Predictions of a model fitted to DFT.

Q: What does an ML model of a dielectric-dependent hybrid + SOC give for the β-In0.25Al0.75GaO3/β-Al0.75In0.5Ga0.75O3 heterojunction, pseudomorphic on β-In0.25Ga1.75O3(010) (remark: this method failed a lab check)?
A: The VBO (β-Al0.75In0.25GaO3 relative to β-Al0.75In0.5Ga0.75O3) is 0.01 eV.

Task: estimate the ML-r²SCAN+rVV10 result for amorphous Al0.62Ca0.23Zr0.12Na0.03O0.708N0.472 (remark: a learned potential made the glass).
Answer: Young modulus 134 GPa